At the ML-r2SCAN level, CaPt3Zr in Cmmm shows an interband part of Im ε(ω) at a photon energy of 0.75 eV of 32.1.
At the ML-r2SCAN level, SnNi8Au3 in R3m shows an interband part of Im ε(ω) at a photon energy of 0.75 eV of 65.
According to ML-r2SCAN, Al16Sc14Zr5Y7 in Pccm has an interband part of Im ε(ω) at a photon energy of 0.75 eV of 43.0.
According to ML-r2SCAN, In2Pd6P in P-62m has an interband part of Im ε(ω) at a photon energy of 0.75 eV of 28.6.
At the ML-r2SCAN level, InRuMnNb in F-43m shows an interband part of Im ε(ω) at a photon energy of 0.75 eV of 37.3.
According to ML-r2SCAN, Tm2Ta6Si6W in P1 has an interband part of Im ε(ω) at a photon energy of 0.75 eV of 41.4.
According to ML-r2SCAN, Ga3PdSc3 in Cmcm has an interband part of Im ε(ω) at a photon energy of 0.75 eV of 48.7.
At the ML-r2SCAN level, Ba3Ni6Bi4C2 in P2 shows an interband part of Im ε(ω) at a photon energy of 0.75 eV of 28.8.
According to ML-r2SCAN, Ga2In2Au7Ba in C2/m has an interband part of Im ε(ω) at a photon energy of 0.75 eV of 66.
According to ML-r2SCAN, Bi2Sn4Cu3MgCa4 in Imm2 has an interband part of Im ε(ω) at a photon energy of 0.75 eV of 16.8.
According to ML-r2SCAN, Ag3Ga20Y2AcCa6 in Pmma has an interband part of Im ε(ω) at a photon energy of 0.75 eV of 38.5.
According to ML-r2SCAN, Sn2ZnBaSi in I4mm has an interband part of Im ε(ω) at a photon energy of 0.75 eV of 21.6.
According to ML-r2SCAN, YMg5Ca2Ge2 in P4/mbm has an interband part of Im ε(ω) at a photon energy of 0.75 eV of 33.6.
According to ML-r2SCAN, WMo7Re in C2/m has an interband part of Im ε(ω) at a photon energy of 0.75 eV of 30.4.
According to ML-r2SCAN, ZnAg4Sr5 in P42/m has an interband part of Im ε(ω) at a photon energy of 0.75 eV of 22.3.
At the ML-r2SCAN level, Ni6ZrBa5 in Cmmm shows an interband part of Im ε(ω) at a photon energy of 0.75 eV of 30.1.
At the ML-r2SCAN level, Sb2Co in P42/mnm shows an interband part of Im ε(ω) at a photon energy of 0.75 eV of 12.6.
At the ML-r2SCAN level, Ni8Co2Li in C2/m shows an interband part of Im ε(ω) at a photon energy of 0.75 eV of 60.
At the ML-r2SCAN level, Li3Hf4As8 in P-4m2 shows an interband part of Im ε(ω) at a photon energy of 0.75 eV of 22.9.
According to ML-r2SCAN, GaFeMnMo in F-43m has an interband part of Im ε(ω) at a photon energy of 0.75 eV of 47.7.
At the ML-r2SCAN level, CuIr3La3Si2 in P-62m shows an interband part of Im ε(ω) at a photon energy of 0.75 eV of 38.0.
At the ML-r2SCAN level, Ti2VCr5Rh6W8 in Immm shows an interband part of Im ε(ω) at a photon energy of 0.75 eV of 56.
According to ML-r2SCAN, Zn3Pd9La in C2/m has an interband part of Im ε(ω) at a photon energy of 0.75 eV of 44.1.
At the ML-r2SCAN level, Au6Pt2Si in P-62m shows an interband part of Im ε(ω) at a photon energy of 0.75 eV of 53.
At the ML-r2SCAN level, La2Au3Zn2 in C2/m shows an interband part of Im ε(ω) at a photon energy of 0.75 eV of 58.
According to ML-r2SCAN+rVV10, CuSr6N2 in C2/m has an interband part of Im ε(ω) at a photon energy of 0.75 eV of 15.9.
According to ML-r2SCAN, NaCa2Si2 in P4/mbm has an interband part of Im ε(ω) at a photon energy of 0.75 eV of 12.8.
According to ML-r2SCAN, InAg3Mg in Cm has an interband part of Im ε(ω) at a photon energy of 0.75 eV of 42.2.
At the ML-r2SCAN level, Ga2Pd4Ca3 in C2/m shows an interband part of Im ε(ω) at a photon energy of 0.75 eV of 43.9.
At the ML-r2SCAN level, Sr3Pd4Ga4 in I-43m shows an interband part of Im ε(ω) at a photon energy of 0.75 eV of 61.
According to ML-r2SCAN, Co2Zn2AlNbMnHo in I-4m2 has an interband part of Im ε(ω) at a photon energy of 0.75 eV of 38.4.
According to ML-r2SCAN, Ga2Pt2Ba in P4/nmm has an interband part of Im ε(ω) at a photon energy of 0.75 eV of 46.3.